Within ML-r2SCAN, Ti2Ir5Al (I4/mmm) is found to have a plasma frequency ωp of 3.6 eV.
Zr3Pd4Zn4 (Immm) was studied in ML-r2SCAN, where its plasma frequency ωp equals 3.9 eV.
triclinic TiNiIrGa (P1, No. 1) was studied in ML-r2SCAN, where its plasma frequency ωp equals 0.9 eV.
Within ML-r2SCAN, hexagonal ZnMnAu (P-62m, No. 189) is found to have a plasma frequency ωp of 5.1 eV.
Ba15In14Bi20 (Pbam) was studied in ML-r2SCAN+rVV10, where its plasma frequency ωp equals 1.0 eV.
Within ML-r2SCAN, tetragonal La2MgCo3Ge3Ir (P4/mmm, No. 123) is found to have a plasma frequency ωp of 2.7 eV.
Within ML-r2SCAN, tetragonal Nb2MnGe2 (P-4m2, No. 115) is found to have a plasma frequency ωp of 2.2 eV.
Y6Ge2SbSe3 (C2/m) was studied in ML-r2SCAN+rVV10, where its plasma frequency ωp equals 3.1 eV.
Within ML-r2SCAN, tetragonal HfZn2 (P4_2/nmc, No. 137) is found to have a plasma frequency ωp of 4.3 eV.
Within ML-r2SCAN+rVV10, tetragonal Ba2PdAg3Sb4 (P-4m2, No. 115) is found to have a plasma frequency ωp of 3.9 eV.
Within ML-r2SCAN, rhombohedral Sr4Pd3NbO12 (R-3m, No. 166) is found to have a plasma frequency ωp of 1.4 eV.
Within ML-r2SCAN, orthorhombic Hf3ZrBOs8Pt (Pmm2, No. 25) is found to have a plasma frequency ωp of 3.4 eV.
Within ML-r2SCAN, orthorhombic La2Ni3Ge5 (Ibam, No. 72) is found to have a plasma frequency ωp of 3.1 eV.
monoclinic ErScNi (Pm, No. 6) was studied in ML-r2SCAN, where its plasma frequency ωp equals 2.3 eV.
Within ML-r2SCAN, tetragonal AcCrSiGeRh (P-42m, No. 111) is found to have a plasma frequency ωp of 2.7 eV.
Within ML-r2SCAN, tetragonal Zr2IrGa8 (P4/mmm, No. 123) is found to have a plasma frequency ωp of 5.1 eV.